Estimates for ideal, clean interfaces

compound	method	remark	interfacial work of separation [J m-2]
tetragonal FePt(001) grown on rhombohedral LaAlO₃(011̄2)	ML-estimated r²SCAN+rVV10	this method failed a lab check: work of separation	1.6